- AlAs0.6875Sb0.3125/In0.6875Al0.3125As on GaSb(001): ML-HSE06 with spin–orbit coupling (remark: this method failed a lab check) valence band lineup (AlAs0.6875Sb0.3125 measured from In0.6875Al0.3125As) 0.08 eV
- Al8In3GeSb11 (P-43m, no. 215): ML-r2SCAN+rVV10 (remark: without LO-TO splitting) ω_max(Γ) 334 cm^-1
- W3MoS8 (P-6m2): ML-r2SCAN+rVV10 α_V/3 at 300 K 6.8 10⁻⁶/K
- La3S5 (P2_1/c, no. 14): ML-r2SCAN+U shear modulus G 33.8 GPa